# Machine-learning estimates for known or invented materials

Compound; Symmetry; Case; Method; Remark; Result
amorphous SiO₂/HfO₂ gate stack with 50% Li–50% Zr oxide dipole layer; -; -; ML-DFT (r2SCAN); "a learned potential made the glass; this method failed a lab check; the HfO2 is largely crystalline"; threshold shift -0.561 V
interface between Y₂In and β-Ga₂O₃(2̄01); -; -; ML-DFT (r2SCAN); -; interface energy -6.05 J/m²
amorphous Fe57B36La7; -; -; ML-DFT (r2SCAN); a learned potential made the glass; density 6.75 g/cm³
CsCrO₃F (cesium fluorochromate); Cc, monoclinic; (010)-oriented surface, from the bulk band edges; ML-hybrid DFT (HSE06); -; ionization energy 8.31 eV
SrVNaS₄; Imma, orthorhombic; T/K = 300; ML-DFT (r2SCAN); -; isotopically pure lattice thermal conductivity 0.96 W/(m K)
amorphous Ti89Mg11 oxide; -; -; ML-DFT (r2SCAN); a learned potential made the glass; static dielectric constant 29.6
Y2MgTa4CN6; R-3; -; ML-DFT (r2SCAN); -; estimated band gap 0.00 eV
amorphous Al65Sc22K13 oxide; -; -; ML-r2SCAN+rVV10; a learned potential made the glass; formation energy -3.27 eV/atom